Estimated by a model fitted to DFT

[ML-estimated HSE06] bromellite (BeO), Ga on Be's site next to Li on Be's site: binding energy for E_F pinned at the conduction band's bottom = -1.7 eV